Surrogate-model predictions

[ML-predicted r²SCAN+rVV10] ThO2 (110)–Ni (111) interface (remark: this method failed a lab check: a work of adhesion's change between two substrates): work of interfacial separation per unit area = 1.3 J/m^2
[ML-predicted r²SCAN+rVV10] NiB (010) on a FeSe2 (101) substrate (remark: this method failed a lab check: work of separation): interface separation energy = 1.3 J/m^2
[ML-predicted r²SCAN+rVV10] Ti2InN (0001) on a rhombohedral Ga2O3 (01-12) substrate (remark: this method failed a lab check: work of separation): interface separation energy = 4.2 J/m^2
[ML-predicted r²SCAN+rVV10] CdTe (111)B on a Li2Te (111) substrate: interface separation energy = 0.7 J/m^2
[ML-predicted r²SCAN+rVV10] Pmmn TaNi3(001) on Pnma TlAgTe(001) (remark: this method failed a lab check: work of separation): interface separation energy = 2.1 J/m^2
[ML-predicted r²SCAN+rVV10] Cd(0001) on AlN(10−10) (wurtzite structure) (remark: this method failed its lab check): work of interfacial separation per unit area = 1.2 J/m^2
[ML-predicted r²SCAN+rVV10] Fe3O4 (100) on an AlInP2 (001) [zincblende (100)] substrate (remark: this method failed a lab check: work of separation): interface separation energy = 1.2 J/m^2
[ML-predicted r²SCAN+rVV10] SrGa4 (101) on a Ti5Al2C3 (0001) substrate: interface separation energy = 3.3 J/m^2
[ML-predicted r²SCAN+rVV10] CoPt (001) on a perovskite CaSnO3 (100) substrate (remark: this method failed a lab check: work of separation): interface separation energy = 2.7 J/m^2
[ML-predicted r²SCAN+rVV10] Ru5Si3 (010) on a Zr2Ni (101) substrate: interface separation energy = 4.7 J/m^2
[ML-predicted r²SCAN+rVV10] P4/mmm TaRu(101) on P-3m1 Pr2O2S(01-11) (remark: this method failed a lab check: work of separation): interface separation energy = 1.7 J/m^2
[ML-predicted r²SCAN+rVV10] Fm-3m Pt(100) on C2/m TaAs2(20-1): interface separation energy = 3.5 J/m^2
[ML-predicted r²SCAN+rVV10] Na (110) on a Ti3AlC2 (0001) substrate: interface separation energy = 1.3 J/m^2
[ML-predicted r²SCAN+rVV10] Cr5B3 (001) on a BeSe (110) substrate (remark: this method failed a lab check: work of separation): interface separation energy = 2.6 J/m^2
[ML-predicted r²SCAN+rVV10] R-3 CaMgC2O6(10-11) on R-3c Cr2O3(01-12): interface separation energy = 1.1 J/m^2
[ML-predicted r²SCAN+rVV10] PtGe (011) on an YCuO2 (10-10) substrate (remark: this method failed a lab check: work of separation): interface separation energy = 0.9 J/m^2
[ML-predicted r²SCAN+rVV10] TiAl3 (001) on a BaMg2P2 (10-11) substrate (remark: this method failed a lab check: work of separation): interface separation energy = 1.1 J/m^2
[ML-predicted r²SCAN+rVV10] P-3m1 SrMg2As2(10-11) on Fm-3m Na2Te(110): interface separation energy = 0.5 J/m^2
[ML-predicted r²SCAN+rVV10] CuAl (001) on a ZrAl3 (001) substrate: interface separation energy = 3.5 J/m^2
[ML-predicted r²SCAN+rVV10] Co2AlSi2 (11-20) on a BaHCl (001) substrate (remark: this method failed a lab check: work of separation): interface separation energy = 0.4 J/m^2
[ML-predicted r²SCAN+rVV10] cubic PbTiO3 (110) on a RbGeI3 (110) substrate: interface separation energy = 0.3 J/m^2
[ML-predicted r²SCAN+rVV10] Al3Sc(111) on TiN(110) (rock salt structure) (remark: this method has passed no lab check, and failed one on pairs that react): work of interfacial separation per unit area = 2.7 J/m^2
[ML-predicted r²SCAN+rVV10] Na (110) on a Ta2B (001) substrate: interface separation energy = 1.4 J/m^2
[ML-predicted r²SCAN+rVV10] TmTl (111) on a CdTe (111)B substrate (remark: this method failed a lab check: work of separation): interface separation energy = 1.6 J/m^2